Estimated by a model fitted to DFT

tetragonal Ti$_{5}$Te$_{4}$(100) deposited on orthorhombic MoO$_{3}$(100) was studied in ML-predicted r2SCAN+rVV10 (remark: this method failed a lab check: work of separation), where its work of separation equals 1.2 J m⁻². Within ML-predicted r2SCAN+rVV10, cubic AuZn(111) deposited on β-WP$_{2}$(111) is found to have a work of separation of 2.1 J m⁻². rhombohedral SrCN$_{2}$(01$\bar{1}$2) deposited on tetragonal ZnSnP$_{2}$(100) was studied in ML-predicted r2SCAN+rVV10, where its work of separation equals 0.3 J m⁻². Within ML-predicted r2SCAN+rVV10, γ′-Cu$_{3}$Al(001) deposited on cubic LiZn(111) is found to have a work of separation of 1.8 J m⁻². hexagonal Hf$_{3}$Al$_{3}$C$_{5}$(0001) deposited on bcc Nb(110) was studied in ML-predicted r2SCAN+rVV10, where its work of separation equals 3.4 J m⁻². Within ML-predicted r2SCAN+rVV10, tetragonal CoPt(101) deposited on trirutile MgTa$_{2}$O$_{6}$(100) (remark: this method failed a lab check: work of separation) is found to have a work of separation of 1.2 J m⁻². Within ML-predicted r2SCAN+rVV10, D03 Fe$_{3}$Al(110) deposited on orthorhombic PtGeSe(010) (remark: this method failed a lab check: work of separation) is found to have a work of separation of 2.1 J m⁻². hexagonal FeSn(10$\bar{1}$0) deposited on β-Ta$_{2}$N(0001) was studied in ML-predicted r2SCAN+rVV10, where its work of separation equals 3.6 J m⁻². tetragonal Ba$_{2}$Nb$_{5}$O$_{9}$(001) deposited on α-Cr$_{2}$O$_{3}$(0001) was studied in ML-predicted r2SCAN+rVV10 (remark: this method failed a lab check: work of separation), where its work of separation equals 2.3 J m⁻². hexagonal Ti(0001) deposited on cubic Cu$_{3}$Au(100) was studied in ML-predicted r2SCAN+rVV10, where its work of separation equals 4.3 J m⁻². cubic LaN(100) deposited on orthorhombic SrNb$_{6}$O$_{16}$(010) was studied in ML-predicted r2SCAN+rVV10, where its work of separation equals 2.2 J m⁻². P21 HfZrO4(001) [ferroelectric hafnia (100)] on I-42d CuBS2(101) was studied in ML-predicted r2SCAN+rVV10, where its work of separation equals 0.9 J m⁻². Immm CsO(010) on Cc Cu2GeS3(010) was studied in ML-predicted r2SCAN+rVV10, where its work of separation equals 0.6 J m⁻². Within ML-predicted r2SCAN+rVV10, Pm-3m TiRe(111) on Fd-3m YPt2(110) is found to have a work of separation of 4.3 J m⁻². P4/mmm NbRu(111) on Pmn21 Cu2MgSiSe4(010) was studied in ML-predicted r2SCAN+rVV10 (remark: this method failed a lab check: work of separation), where its work of separation equals 2.2 J m⁻². tetragonal SrNb$_{4}$O$_{6}$(001) deposited on bcc Cr(100) was studied in ML-predicted r2SCAN+rVV10, where its work of separation equals 2.7 J m⁻². Pm-3m CoAl(111) on P63/mmc Ti3Al(0001) was studied in ML-predicted r2SCAN+rVV10, where its work of separation equals 4.9 J m⁻². Within ML-predicted r2SCAN+rVV10, B2 TiTc(100) deposited on antifluorite Rh$_{2}$P(100) is found to have a work of separation of 4.9 J m⁻². Pm-3n W(110) on Pm-3m YPd3(110) was studied in ML-predicted r2SCAN+rVV10, where its work of separation equals 4.5 J m⁻². cubic Ca(100) deposited on rhombohedral LaAlO$_{3}$(01$\bar{1}$2) was studied in ML-predicted r2SCAN+rVV10 (remark: this method failed a lab check: work of separation), where its work of separation equals 1.2 J m⁻². P6/mmm AlB2(10-11) on P6/mmm TiB2(10-11) was studied in ML-predicted r2SCAN+rVV10, where its work of separation equals 4.9 J m⁻². cubic BP(110) deposited on tetragonal CdZnTe$_{2}$(100) [zincblende (110)] was studied in ML-predicted r2SCAN+rVV10, where its work of separation equals 0.8 J m⁻². Within ML-predicted r2SCAN+rVV10, orthorhombic SrZnO$_{2}$(001) deposited on antifluorite K$_{2}$Te(111) is found to have a work of separation of 0.5 J m⁻². orthorhombic YGe$_{3}$(010) deposited on orthorhombic BaZnOS(010) was studied in ML-predicted r2SCAN+rVV10 (remark: this method failed a lab check: work of separation), where its work of separation equals 0.9 J m⁻².